Hg2CdZnTe4 [I-42m], (102) face, from the bulk band edges | ML-HSE06 | ionization potential (IP) 5.47 eV
SrSnS2 [P21/c], (001) surface, from the bulk band edges | ML-HSE06 | ionization potential (IP) 4.39 eV
Ag2MgSnS4 [P-4], (113) face, from the bulk band edges | ML-r²SCAN | ionization potential (IP) 6.28 eV
TmTaO4 [P2/c], (001) surface, from the bulk band edges | ML-HSE06 (remark: 4f levels left out) | ionization potential (IP) 8.82 eV
ZnAlPS [P3m1], (11-20) face, from the bulk band edges | ML-HSE06 | ionization potential (IP) 6.30 eV
Ga2MoSe2S2 [Cm], (001) face, from the bulk band edges | ML-HSE06 | ionization potential (IP) 5.58 eV
Sr2LaPO6 [P21/c], (10-1) surface, from the bulk band edges | ML-r²SCAN | ionization potential (IP) 5.49 eV
dithallium tritelluride (Tl2Te3) [C2/c], (100) face, from the bulk band edges | ML-r2SCAN+rVV10 | ionization potential (IP) 4.57 eV
Ca3Al2As4 [Pnnm], (100) face, from the bulk band edges | ML-r2SCAN+rVV10 | ionization potential (IP) 3.56 eV
silicon(II) oxide (SiO) [Pmna], (111) face, from the bulk band edges | ML-r²SCAN | ionization potential (IP) 5.13 eV
Gd3TiO6 [P-1], (1-10) face, from the bulk band edges | ML-r²SCAN | ionization potential (IP) 3.20 eV
Ba2MnMo2O7 [P-421m], (110) face, from the bulk band edges | ML-r2SCAN+U | ionization potential (IP) 3.73 eV
Rb2NpF7 [C2/c], (001) surface, from the bulk band edges | ML-HSE06 | ionization potential (IP) 8.53 eV
CaCrP2O7 [P21/c], (001) face, from the bulk band edges | ML-HSE06 | ionization potential (IP) 6.06 eV
Cd2Zn3In2Ga3As5S5 [Pmm2], (012) face, from the bulk band edges | ML-r2SCAN+rVV10 | ionization potential (IP) 5.17 eV
SrFe2(V2O7)2 [P-1], (001) face, from the bulk band edges | ML-r2SCAN+U | ionization potential (IP) 7.26 eV
potassium trifluoromethanolate (KCOF3) [P-3m1], (01-12) face, from the bulk band edges | ML-r2SCAN+rVV10 | ionization potential (IP) 7.66 eV
BaSrGd2Zn3O8 [C2/m], (001) surface, from the bulk band edges | ML-r²SCAN | ionization potential (IP) 4.44 eV
RaNdAgTe3 [Cmcm], (011) face, from the bulk band edges | ML-HSE06 (remark: 4f levels left out) | ionization potential (IP) 5.39 eV
K3TeO2Cl4 [C2/c], (10-1) face, from the bulk band edges | ML-HSE06 | ionization potential (IP) 6.07 eV
Tl4O(CO3) [P-1], (021) face, from the bulk band edges | ML-r²SCAN | ionization potential (IP) 4.95 eV
Zn3MgO4 [Pmn21], (010) surface, from the bulk band edges | ML-HSE06 | ionization potential (IP) 7.22 eV
BaGeTeO6 [P312], (0001) face, from the bulk band edges | ML-HSE06 | ionization potential (IP) 5.15 eV
Sr4PdO6 [R-3c], (11-20) surface, from the bulk band edges | ML-r²SCAN | ionization potential (IP) 3.71 eV